Estimates from a network trained on simulations for real and hypothetical materials

With ML-HSE06 + spin-orbit coupling, we obtain for the junction between In0.4375Al0.5625As0.5P0.5 and InAlAs (In content 31.25%) (substrate: InP(001)) an estimated second layer's gap of 1.70 eV.
Calculations on NpBaLiF8 (P1, #1) with ML-r2SCAN+U+rVV10 yield a hydrostatic bulk modulus of 39 GPa.
With ML-DFT-r2SCAN, we obtain for Mo4Al2Zr11N3O2 (P3m1, #156) a permittivity at 633 nm (ε2) of 23.0.
Calculations on Tl3Ca2Se3Cl7 (Pnma, #62) with ML-r2SCAN + spin-orbit coupling yield a valence spin splitting of 0.00 meV.